Estimates, from a fitted model

# ML-estimated heat of formation [eV per atom]; ML-estimated Debye temperature θ_D [kelvin]; ML-estimated thermal conductivity [W/(m K)]
CrSnO4 is -2.00, 575, 8.9
RbGaO2 is -2.14, 342, 4.24
Zr2TiN4 (Cmcm, #63) is -1.70, 655, 4.56
Pr2Pt3 is -1.05, 200, 11.2
HoZn5 is -0.36, 348, 34.6
AsCl5 is -0.59, 149, 1.33
YbH3 is -0.51, 347, 5.2
TbCoP4 is -0.83, 501, 5.9
BiSBr0.8Cl0.2 is -0.60, 153, 0.73
DyTl3 is -0.33, 136, 33.5
DyO3Rh is -2.50, 422, 4.45
K3Mg2GaF10 is -3.43, 461, 3.67
Cu2Ni3F10 is -2.14, 414, 4.76
Cd3N2 is 0.25, 279, 6.5
S2Br5 is -0.17, 121, 1.06
LaHfF7 is -4.21, 294, 2.41
FeSeCl is -0.72, 216, 3.46
Cs2LuH15AgB3 is -0.31, 206, 0.87
OCl2 is 0.02, 158, 2.39
In54Ni17 is -0.17, 233, 24.0
NaLaBr4 is -2.16, 165, 0.81
GeZn2S4 is -0.79, 317, 3.53
Mn2Ge is -0.18, 360, 7.0
Ca4HfN4 is -1.32, 429, 3.59